Estimates, from a fitted model

# ML-estimated Young's modulus [GPa]; ML-estimated enthalpy of formation [eV/atom]; ML-estimated melting temperature T_m [kelvins]; ML-estimated volume per atom [Å³ per atom]
Au0.88Cu0.12Sn2, 58 -0.12 650 24
Ti0.25V0.75C, 471 -0.65 3000 9.5
Y0.06Mn0.94N0.994, 243 -0.53 1700 9.8
V7Co6, 199 -0.18 1700 12.3
Gd3Ni4Bi13, 62 -0.34 970 25
Zn2In2O5, 141 -1.8 1900 12.6
Y3CoTe3F6, 66 -3.0 1400 19.3
Zr2GeC, 233 -1.0 2400 16.1
Pt0.93Ge0.07, 156 -0.03 1700 15.1
Ho1.95Ni0.05O3, 179 -3.9 2600 14.6
Zr6V4Ge7N3, 263 -1.0 2100 15.1
K6MgO4, 46.2 -1.6 1100 19.0
VCoBr, 65 -0.59 1200 17.6
HfZrTaTiC5N, 466 -0.9 3000 10.8
RuSi2, 274 -0.50 1800 13.8
YbSi, 114 -0.73 1700 21
Co3Au, 173 0.07 1500 12.7
Ta0.7426Ti0.17Nb0.0474V0.04C, 514 -0.77 3500 10.9
B4BrCo2, 210 -0.36 1700 10.0
Ti0.36Ta0.43Ni0.0084V0.2016C, 496 -0.79 3000 10.5
Sr2Zn3BiO7 (Pmmm), 123 -2.1 1600 13.7
AlPMo, 260 -0.63 2000 14.4
TiNiBi, 132 -0.32 1400 18.4
Cr0.96Fe0.04, 279 0.08 2000 12.0
Nb3C2N3O2 (Fm-3m), 313 -1.2 2000 10.9
Pr2Ge2O7, 140 -2.9 1700 13.5
ErCd2.91Mg0.09, 77 -0.31 1100 23
Nb5Si4, 301 -0.69 2500 15.5
Sc2Mn6Cu5, 134 -0.13 1200 14.5
SbAs3O9, 76 -1.4 1000 13.8
BaLuAs2Pd2, 98 -1.1 1600 22
LuGa10Os2 (Cmcm), 153 -0.33 1300 16.9